Estimates for ideal, clean interfaces

{"compound": "Pm-3m AuZn(111) on Fd-3m PrPt2(100)", "method": "ML-estimated r2SCAN+rVV10", "work of separation (WoS) [J m-2]": 2.85}
{"compound": "cubic Sc3InN(110) on top of monoclinic Ba2TiO4(10-1)", "method": "ML-estimated r2SCAN+rVV10", "remark": "this method failed a lab check: work of separation", "work of separation (WoS) [J m-2]": 1.85}
{"compound": "B1 TbTe(100) on top of cubic AgCl(100)", "method": "ML-estimated r2SCAN+rVV10", "remark": "this method failed a lab check: work of separation", "work of separation (WoS) [J m-2]": 1.12}
{"compound": "orthorhombic FeAl3Si2(110) on top of cubic LaMg2(110)", "method": "ML-estimated r2SCAN+rVV10", "work of separation (WoS) [J m-2]": 2.44}
{"compound": "wurtzite-derived Zn2PN3(100) on top of hexagonal MoS2(0001)", "method": "ML-estimated r2SCAN+rVV10", "work of separation (WoS) [J m-2]": 0.43}
{"compound": "face-centered cubic Au(100) on top of rhombohedral RbTbSe2(0001)", "method": "ML-estimated r2SCAN+rVV10", "remark": "this method failed a lab check: work of separation", "work of separation (WoS) [J m-2]": 0.47}
{"compound": "B32 LiGa(110) on top of cubic LaZn(110)", "method": "ML-estimated r2SCAN+rVV10", "work of separation (WoS) [J m-2]": 1.65}
{"compound": "hexagonal ZrNi3(0001) on top of cubic ErSb(100)", "method": "ML-estimated r2SCAN+rVV10", "work of separation (WoS) [J m-2]": 2.25}
{"compound": "I4/m Ti5Se4(100) on Fd-3m Ge(111)", "method": "ML-estimated r2SCAN+rVV10", "remark": "this method failed a lab check: work of separation", "work of separation (WoS) [J m-2]": 1.03}
{"compound": "cubic AlAs(110) on top of cubic AgCl(110)", "method": "ML-estimated r2SCAN+rVV10", "work of separation (WoS) [J m-2]": 1.3}
{"compound": "orthorhombic MoGe2(001) on top of monoclinic Cu2GeSe3(010)", "method": "ML-estimated r2SCAN+rVV10", "remark": "this method failed a lab check: work of separation", "work of separation (WoS) [J m-2]": 1.94}
{"compound": "orthorhombic YGe(111) on top of hexagonal Pd2Ge(10-10)", "method": "ML-estimated r2SCAN+rVV10", "work of separation (WoS) [J m-2]": 2.61}
{"compound": "cubic HfB12(100) on top of face-centered cubic Rh(111)", "method": "ML-estimated r2SCAN+rVV10", "work of separation (WoS) [J m-2]": 5.13}
{"compound": "cubic YB12(111) on top of B1 KF(100)", "method": "ML-estimated r2SCAN+rVV10", "remark": "this method failed a lab check: work of separation", "work of separation (WoS) [J m-2]": 0.29}
{"compound": "tetragonal TaP(001) on top of tetragonal ZnP2(001)", "method": "ML-estimated r2SCAN+rVV10", "remark": "this method failed a lab check: work of separation", "work of separation (WoS) [J m-2]": 2.7}
{"compound": "cubic K2O(111) on top of rhombohedral TlSbTe2(0001)", "method": "ML-estimated r2SCAN+rVV10", "work of separation (WoS) [J m-2]": 0.49}